# Values estimated by a neural network for real and hypothetical materials (not simulated directly)

ML-r2SCAN+rVV10 run on C₁₆H₁₆ClNO₂S₂ (space group Pc) finished: predicted E_g = 3.0 eV
ML-r2SCAN+rVV10 run on amorphous Ba38Zn35Hf20In7 oxide (remark: a learned potential made the glass) finished: mass density = 6.3 g/cm^3
ML-r2SCAN+rVV10 run on HgCa₄Cl₈ (space group C2/m) finished: hole mass = 3.0 mₑ
ML-DFT (r2SCAN) run on a-Hf₀.₈Zr₀.₁₅Ta₀.₀₅O₂.₀₂₅ (remark: a learned potential made the glass) finished: ε(0) = 20
an ML model of the study of a defect (r2SCAN+rVV10, against HSE06's band edges) run on CuTbS₂ (space group P2₁/c), H interstitial defect (remark: further charges may be stable) finished: E_form (mid-gap Fermi level, growth conditions favoring the defect) = 1.8 eV
ML-HSE06 with spin–orbit coupling run on interface of GaAs₁₋ₓSbₓ (x = 0.8125) with MgS, strained to Zn₀.₆₂₅Cd₀.₃₇₅Se (001) (remark: this method failed a lab check) finished: VBO (GaAs₀.₁₈₇₅Sb₀.₈₁₂₅ relative to MgS) = 2.5 eV
an ML model of a learned potential run on a-As₁₁Ge₃₃Sb₁₂Te₄₄ finished: mass density = 5.5 g/cm^3
ML-r2SCAN+rVV10 run on Ag₁₁La₃ (space group Immm), (013) face finished: surface energy γ = 1.1 J/m²
ML-DFT (r2SCAN) run on La₃NaSiS₇ (space group P6₃) (remark: without LO-TO splitting) finished: top zone-centre optical mode = 533 cm^-1
ML-r2SCAN+rVV10 run on C₁₂H₁₇NO₄ (space group P-1) finished: formation energy = -0.3 eV/atom
ML-DFT (r2SCAN) run on Zr₆GeSb₂ (space group P-62m) finished: predicted E_g = 0.0 eV
ML-hybrid DFT (HSE06) run on AcSBr (space group P2₁/c) finished: predicted E_g = 4.1 eV
ML-hybrid DFT (HSE06) run on PdZrO4 (space group P2/c) finished: predicted E_g = 2.3 eV
ML-DFT (r2SCAN) run on Mg2AuGe2 (space group P-1) finished: bulk modulus K = 71 GPa
ML-GW (G₀W₀@HSE06) run on Mg3CdPo4 (space group Cmc21) finished: predicted E_g = 2.1 eV
ML-r2SCAN+rVV10 run on bilayer TiBr₂ (remark: this method failed a lab check) finished: interlayer separation energy = 0.20 J/m²